A fitted model's guesses for possibly hypothetical materials:

Q: What does ML-DFT-HSE06 give for Dy(Li) in LiMg₂RuH₇ [P6₃/mmc, no. 194] (remark: further charges may be stable; 4f levels left out)?
A: The transition level above valence band (+1/0) is 4.14 eV.

Q: What does ML-r²SCAN with HSE06 band edges give for Se(O) in Li₂Mg₂(SO₄)₃ [Pbcn, no. 60] (remark: further charges may be stable)?
A: The transition level above valence band (+1/0) is 1.83 eV.

Task: estimate the ML-DFT-HSE06 result for Zr(Lu) in LuBi₂O₄I [P4/mmm, no. 123] (remark: further charges may be stable).
Answer: transition level above valence band (+1/0) 2.13 eV

Task: estimate the ML-DD-RSH-CAM result for Ni on Li's site in Li2CaGeO4 [I-42m] (remark: further charges may be stable).
Answer: transition level above valence band (+1/0) 5.92 eV

Task: estimate the ML-r²SCAN+rVV10 with HSE06 band edges result for F(Te) in NaSbTe₂ [Fd3̄m, no. 227] (remark: further charges may be stable).
Answer: transition level above valence band (+1/0) 0.92 eV

Task: estimate the ML-r²SCAN with HSE06 band edges result for N on O's site in Ag2CdO4 [I41/a] (remark: further charges may be stable).
Answer: transition level above valence band (+1/0) 0.88 eV

Task: estimate the ML-DFT-HSE06 result for S(P) in gallium monophosphide (GaP) [P6₃mc, no. 186] (remark: further charges may be stable).
Answer: transition level above valence band (+1/0) 2.17 eV

Task: estimate the ML-r²SCAN with HSE06 band edges result for Ba on Rb's site in Rb2WO4 [C2/m] (remark: further charges may be stable).
Answer: transition level above valence band (+1/0) 5.16 eV

Task: estimate the ML-r²SCAN with HSE06 band edges result for Hᵢ in TlSF [P4/nmm, no. 129] (remark: further charges may be stable).
Answer: transition level above valence band (+1/0) 1.49 eV

Task: estimate the ML-DD-RSH-CAM result for Ti(Mg) in ordered Mg₀.₇₅Cd₀.₂₅O [Pm3̄m, no. 221] (remark: further charges may be stable).
Answer: transition level above valence band (+1/0) 4.02 eV

Task: estimate the ML-DFT-HSE06 result for S(Zn) in Cs₂Y₂TlZn₂InS₈ [P1̄, no. 2] (remark: further charges may be stable).
Answer: transition level above valence band (+1/0) 0.63 eV

Task: estimate the ML-DFT-HSE06 result for Al(O) in zinc indate (ZnIn₂O₄) [Fd3̄m, no. 227] (remark: further charges may be stable).
Answer: transition level above valence band (+1/0) 2.79 eV

Task: estimate the ML-DFT-HSE06 result for Mn on Ag's site in Ag3FeF8 [P1] (remark: further charges may be stable).
Answer: transition level above valence band (+1/0) 1.14 eV

Task: estimate the ML-r²SCAN with HSE06 band edges result for N(Si) in Cu₂CdSiSeS₃ [Cm, no. 8] (remark: further charges may be stable).
Answer: transition level above valence band (+1/0) 0.77 eV

Q: What does ML-DD-RSH-CAM give for Te(Sb) in NbRuSb [F4̄3m, no. 216] (remark: further charges may be stable)?
A: The transition level above valence band (+1/0) is 0.94 eV.

Q: What does ML-r²SCAN+rVV10 with HSE06 band edges give for Se(P) in CdAlPSe [R3m, no. 160] (remark: further charges may be stable)?
A: The transition level above valence band (+1/0) is 2.42 eV.

Q: What does ML-r²SCAN+rVV10 with HSE06 band edges give for F(O) in molybdenum(IV) oxide (MoO₂) [P6₃/mmc, no. 194] (remark: further charges may be stable)?
A: The transition level above valence band (+1/0) is 0.99 eV.

Task: estimate the ML-DFT-HSE06 result for V(O) in hafnium(IV) oxide (HfO₂) [Pbca, no. 61] (remark: further charges may be stable).
Answer: transition level above valence band (+1/0) 4.03 eV

Q: What does ML-DFT-HSE06 give for C on O's site in V2Te2O9 [P21/c] (remark: further charges may be stable)?
A: The transition level above valence band (+1/0) is 2.60 eV.

Task: estimate the ML-DFT-HSE06 result for V(S) in hafnium oxysulfide (HfOS) [P2₁3, no. 198] (remark: further charges may be stable).
Answer: transition level above valence band (+1/0) 2.78 eV

Task: estimate the ML-r²SCAN+rVV10 with HSE06 band edges result for Pm(Ag) in BaYAgSe₃ [Cmcm, no. 63] (remark: further charges may be stable; 4f levels left out).
Answer: transition level above valence band (+1/0) 1.96 eV

Task: estimate the ML-DD-RSH-CAM result for interstitial Zn in ZnAlPS [Pmn21] (remark: further charges may be stable).
Answer: transition level above valence band (+1/0) 2.34 eV

Q: What does ML-DFT-HSE06 give for Ni(Au) in BaYAuTeSe₂ [Cmcm, no. 63] (remark: further charges may be stable)?
A: The transition level above valence band (+1/0) is 0.14 eV.

Task: estimate the ML-DFT-HSE06 result for O(P) in ordered Ga₀.₂₅Al₀.₇₅P [P4̄3m, no. 215] (remark: further charges may be stable).
Answer: transition level above valence band (+1/0) 1.68 eV